Output of a DFT surrogate for real and hypothetical materials (not first-principles results)

Calculations on the junction between NaTaO3 and SrSnO3 on SrTiO3(001) with an ML model of a dielectric-dependent hybrid + spin-orbit coupling (remark: this method failed a lab check) yield a hole barrier from the first layer into the second of 0.34 eV.
With an ML model of a dielectric-dependent hybrid + spin-orbit coupling, we obtain for the junction between Ba0.5Sr0.5Hf0.5Sn0.5O3 and SrZr0.25Sn0.75O3 on PbHf0.75Ti0.25O3(001) (remark: this method failed a lab check) a hole barrier from the first layer into the second of 0.02 eV.
With an ML model of a dielectric-dependent hybrid + spin-orbit coupling, we obtain for the junction between SrZr0.75Ge0.25O3 and CaHf0.5Sn0.5O3 on Ba0.5Pb0.5TiO3(001) (remark: this method failed a lab check) a hole barrier from the first layer into the second of 0.23 eV.
Calculations on the junction between PbSnO3 and PbTiO3 on SrSnO3(001) with an ML model of a dielectric-dependent hybrid + spin-orbit coupling (remark: this method failed a lab check) yield a hole barrier from the first layer into the second of -0.50 eV.